Approximate values from a learned model for known or invented materials (not first-principles results):

Al8LiNa7Ni16O48 (P21, #4)
functional: ML-HSE06
predicted band gap E_g: 2.85 eV

B6Ni2Ti3 (Cmmm, #65)
functional: ML-r2SCAN
free-carrier plasma frequency: 3.16 eV

Al2Ca3O11PTa (Imm2, #44), O(i) center
functional: ML-r²SCAN with HSE06 band edges
remark: further charges may be stable
acceptor ionization energy (0/1−): 2.27 eV

OP2Sr3 (Pbam, #55)
functional: ML-r²SCAN+rVV10
bulk modulus B_0: 54 GPa

Ho8GaTe6Se3 (P1)
functional: ML-HSEsol
remark: 4f levels left out
predicted band gap E_g: 0.00 eV

La20.2Si16.5O63.3 glass
functional: an ML model of a learned potential
mass density ρ_m: 4.79 g/cm^3

Ag2O7W2 (C2/m, #12)
functional: ML-r2SCAN
modulus of rigidity: 16.2 GPa

AuCa3S(001) surface (Pnma, #62)
functional: ML-r2SCAN
E_vac − E_F: 2.57 eV

amorphous Hf57Al22Ti21 oxide
functional: ML-r²SCAN+rVV10
remark: a learned potential made the glass
modulus of elasticity: 147 GPa

R-3m KLaO2(0001) on Pnma Ca3SiO(110), fit 2
functional: ML-r²SCAN+rVV10 with HSE06 band edges
E_v(KLaO2) - E_v(Ca3SiO): -2.87 eV

Sr2GaAsSe5 (Cmc21), at 300 K
functional: ML-r²SCAN+rVV10
lattice thermal conductivity κ_pure of isotopically pure material: 1.21 W m-1 K-1

As2O14P2ThZr(-111) surface (P-1, #2)
functional: ML-r2SCAN
ionisation energy: 7.54 eV